Surrogate-model predictions

## hexagonal La2O3 (space group P-3m1), Ge_La substitutional defect and the S_O substitutional defect on neighbouring sites
ML-HSE06 results
binding energy of the neutral pair: 1.19 eV

## zinc-blende GaP, substitutional C on the Ga site paired with the Re_Ga substitutional defect at nearest-neighbour distance
estimated HSE06 results
energy released by the reaction C_Ga(+1) + Re_Ga(+2) → C_Ga–Re_Ga(+3): -0.37 eV

## monoclinic ZrO2 (space group P21/c), complex of a single In atom replacing Zr and Cl substituting for O at nearest-neighbour separation
ML-HSE06 results
binding energy (positive if they attract) (Cl_O(-1) + In_Zr(-1) → Cl_O–In_Zr(-2)): 0.9 eV

## β-Ga2O3, B occupying one Ga site with one Be atom in place of a host Ga atom as its nearest neighbour
surrogate HSE06 results
remark: shallow levels aren't counted
position of the 0/-1 level above the VBM: 1.37 eV

## diamond, H_i defect paired with a single Na interstitial at nearest-neighbour distance
estimated HSE06 results
binding energy for H_i(-1) + Na_i(+1) → H_i–Na_i(0): 2.14 eV

## AlN (space group P63mc), Ag migration by the interstitial mechanism, wurtzite, charge 0
ML-HSE06 results
activation energy for migration: 0.68 eV

## 2H-WS2 (space group P63/mmc), beryllium interstitial next to an extra, interstitial carbon atom
estimated HSE06 results
remark: shallow levels aren't counted
ε(+1/0) above the valence band maximum: 0.3 eV

## silicon, Ni_i defect adjacent to the Ni interstitial
ML-estimated HSE06 results
binding energy for E_F pinned at the valence band's top: 0.12 eV

## 4H-SiC, P_C substitutional defect immediately neighbouring the Li interstitial
ML-estimated HSE06 results
remark: shallow levels aren't counted
transition level above valence band (+2/0): 2.51 eV

## Al2O3 (space group R-3c), vacancy-mediated carbon diffusion, corundum, on O's site, paired with a vacancy of O, charge +2
ML-predicted r2SCAN results
migration barrier: 2.69 eV

## Ta (space group Im-3m), substitutional Lu on the Ta sublattice diffusing with a Ta vacancy, bcc
surrogate r2SCAN results
migration barrier: 1.03 eV

## polar orthorhombic HfO2, complex of Lu on the Hf site and an O atom occupying a Hf site
ML-HSE06 results
binding energy in the neutral charge state: 1.46 eV

## SiGe, ordered as zinc blende (the real alloy is random), single As atom replacing Ge in the first coordination shell of Si at a site normally held by Ge
ML-estimated HSE06 results
equilibrium binding energy at the valence band's top: -0.01 eV

## zinc-blende InP, La on In's site next to interstitial N
estimated HSE06 results
remark: shallow levels aren't counted
(+1/0) level measured from the valence band maximum: 0.56 eV

## β-Si3N4, Be replacing a Si atom next to a C atom occupying a N site
ML-estimated HSE06 results
binding energy, neutral complex from neutral partners: 2.25 eV

## GeO2 (space group P42/mnm), interstitial Fe atoms carrying total charge +2, rutile
ML-r2SCAN results
migration barrier: 0.67 eV

## tetragonal rutile SnO2, Li substituting for Sn in the first coordination shell of S on the O sublattice
ML-predicted HSE06 results
binding energy (positive if they attract) (between neutral defects): 4.18 eV

## CaF2 (space group Fm-3m), complex of one Ti atom in place of a host Ca atom and Na occupying one Ca site at nearest-neighbour separation
estimated HSE06 results
remark: shallow levels aren't counted
+2/+1 ionization level above the VBM: 0.6 eV

## zinc-blende BAs, Zn at a B site paired with a H interstitial
ML-HSE06 results
remark: shallow levels aren't counted
thermodynamic charge transition level (0/-2) from the valence band: 1.59 eV

## rhombohedral LaAlO3, interstitial potassium beside nickel at a lanthanum site
estimated HSE06 results
remark: shallow levels aren't counted
thermodynamic charge transition level (+3/+2) from the valence band: 0.01 eV

## zinc-blende ZnSe (space group F-43m), nearest-neighbour pair of the C_i defect and La substituting for Zn
ML-estimated HSE06 results
remark: shallow levels aren't counted
transition level above valence band (+1/0): 1.42 eV

## h-BN (space group P63/mmc), P-on-N substitution and a single Si atom replacing N side by side
ML-estimated HSE06 results
remark: shallow levels aren't counted
transition level above valence band (+3/+2): 0.07 eV

## alpha-quartz SiO2 (space group P3221), F_O substitution next to interstitial Cu
ML-HSE06 results
binding energy (positive if they attract) (F_O(+1) + Cu_i(+1) → F_O–Cu_i(+2)): -1.06 eV

## sinoite (Si2N2O), Sc at a site normally held by Si adjacent to the Na_i defect
surrogate HSE06 results
equilibrium binding energy at mid-gap: 1.13 eV